ML-HSE06 predicts that HfMoO6Pb2 [I4/mmm, #139] has a reflectance below the gap of 0.188.